Estimates for ideal, clean interfaces

When hexagonal NbSi2(0001) grown on cubic InP(111)B is calculated with ML-predicted r2SCAN+rVV10 (remark: this method failed a lab check: work of separation), the work of separation is 2 J/m^2. When tetragonal Zr3Si(100) grown on rhombohedral LaCuO3(01-12) is calculated with ML-predicted r2SCAN+rVV10, the work of separation is 7.97 J/m^2. We ran ML-predicted r2SCAN+rVV10 on cubic YIr2(100) grown on tetragonal PbClF(001) (remark: this method failed a lab check: work of separation) and found that its work of separation is 0.86 J/m^2. We ran ML-predicted r2SCAN+rVV10 on I41/amd CaCrO4(100) on R-3m CaCN2(11-20) and found that its work of separation is 0.64 J/m^2. We ran ML-predicted r2SCAN+rVV10 on cubic Pd3Sn(111) grown on bcc Cr(100) and found that its work of separation is 3.12 J/m^2. We ran ML-predicted r2SCAN+rVV10 on MnP-type NiGe(111) with a W(110) overlayer (remark: this method has passed no lab check, and failed one on pairs that react) and found that its work of separation is 4.18 J/m^2. When cubic TiN(100) grown on trigonal Li2CeN2(0001) is calculated with ML-predicted r2SCAN+rVV10 (remark: this method failed a lab check: work of separation), the work of separation is 1.26 J/m^2. We ran ML-predicted r2SCAN+rVV10 on hexagonal Mg(0001) grown on oP10-CrB4(001) and found that its work of separation is 2.4 J/m^2. When D022 NbGa3(001) grown on cubic Ba3SnO(100) is calculated with ML-predicted r2SCAN+rVV10, the work of separation is 1.69 J/m^2. When Fdd2 Au2O3(100) on R-3m SrUO4(01-12) is calculated with ML-predicted r2SCAN+rVV10, the work of separation is 1.47 J/m^2. When cubic HoTe(100) grown on scheelite-type SrZnF4(001) is calculated with ML-predicted r2SCAN+rVV10 (remark: this method failed a lab check: work of separation), the work of separation is 1.05 J/m^2. When P4/mmm TiAl(101) on Fm-3m Ni(110) is calculated with ML-predicted r2SCAN+rVV10, the work of separation is 4.94 J/m^2.